* non-crystalline Ge–Se (13 at.% Ge and 87 at.% Se): ML-r2SCAN+D3 (remark: a learned potential made the glass) E_form -0.02 eV/atom
* non-crystalline ZnHfOx (Zn:Hf = 58:42): ML-r2SCAN+rVV10 (remark: a learned potential made the glass) E_form -2.65 eV/atom
* 2L-TaIrTe4: ML-r2SCAN+rVV10 (remark: this method failed a lab check) work of separation W_sep 0.353 J/m^2
* β-Ga1.5In0.5O3/β-AlGaO3 heterojunction, (010) orientation, at the in-plane lattice constant of β-In0.25Ga1.75O3: an ML model of a dielectric-dependent hybrid with spin–orbit coupling (remark: this method failed a lab check) valence band step from β-AlGaO3 to β-In0.5Ga1.5O3 0.00 eV
* V3In18Si2Mo3Rh3 (Pmc21): ML-DFT-r2SCAN predicted band gap E_g 0.00 eV
* La2OSe2 (#12): ML-r2SCAN+rVV10 predicted band gap E_g 2.12 eV
* Mg3Co2Ge3O12 (#230): ML-DFT-HSE06 electronic dielectric constant 3.73
* LaRh3C2 (#44): ML-DFT-r2SCAN compression modulus 191 GPa